These calculated values have been blurred a little, so none is exact.

Entry for the indium-carbon pair (In_Si–C_i) in c-Si: approximate DFT-HSE06 pairing energy (neutral defects, energy released on pairing) = about 1.3 eV.
In this work, the pairing energy (neutral defects, energy released on pairing) for Nb on Hf's site next to a vacancy of O in monoclinic HfO2 (P21/c) at the approximate DFT-HSE06 level is 1.33 eV.
Turning to the zinc-hydrogen pair (Zn_Ga–H_i) in hexagonal GaN, the approximate DFT-HSE06 pairing energy (neutral defects, energy released on pairing) amounts to 3.95 eV.
Approximate DFT-HSE06 pairing energy (neutral defects, energy released on pairing) for the boron-lithium pair (B_Ga–Li_i) in wurtzite GaN (#186): 0.3 eV.
For the scandium-vacancy pair (Sc_Zr–V_O) in monoclinic ZrO2, the approximate DFT-HSE06 pairing energy (neutral defects, energy released on pairing) is about 4.34 eV.
With the approximate DFT-HSE06 functional, the pairing energy (neutral defects, energy released on pairing) for the magnesium-vacancy pair (Mg_In–V_O) in bixbyite In2O3 (#206) works out to about 2.58 eV.
In this work, the pairing energy (neutral defects, energy released on pairing) for Al on Ti's site next to F on O's site in rutile TiO2 (P42/mnm) (remark: sensitive to the host's soft mode) at the approximate DFT-HSE06 level is about 2.5 eV.
Within the approximate DFT-HSE06 approximation, the pairing energy (neutral defects, energy released on pairing) for the beryllium-vacancy pair (Be_In–V_In) in zinc-blende InP (remark: Be_In–v_In(0) can rearrange into a lower defect; the host may rearrange around Be_In–v_In(0); Be_In–v_In can rearrange into a lower defect; v_In(0) can rearrange into a lower defect; the host may rearrange around v_In(0); v_In can rearrange into a lower defect) takes the value about 2.16 eV.
Result for the germanium-phosphorus pair (Ge_Si–P_Si) in alpha-quartz SiO2 (#154), approximate DFT-HSE06 level, pairing energy (neutral defects, energy released on pairing): about 0.9 eV.
Our approximate DFT-HSE06 estimate of the pairing energy (neutral defects, energy released on pairing) for La on Zr's site next to Mg on Zr's site in monoclinic ZrO2 (P21/c) (remark: the host may rearrange around La_Zr–Mg_Zr(0)) is 1.4 eV.
Approximate DFT-HSE06 puts the pairing energy (neutral defects, energy released on pairing) for the nitrogen-phosphorus pair (N_C–P_Si) in 3C-SiC at -0.9 eV.
Here the pairing energy (neutral defects, energy released on pairing) for the sodium-yttrium pair (Na_Sn–Y_Sn) in romarchite (SnO) is given by approximate DFT-HSE06 as about 0.68 eV.
The approximate DFT-HSE06 number for the pairing energy (neutral defects, energy released on pairing) of the scandium-scandium pair (Sc_Hf–Sc_Hf) in ordered Hf0.5Zr0.5O2 (#7, an ordered alloy) is 1.25 eV.
Applied to the fluorine-magnesium pair (F_O–Mg_Zn) in ZnGaInO4 (#10, an ordered alloy), approximate DFT-HSE06 gives the pairing energy (neutral defects, energy released on pairing) as about 1.00 eV.
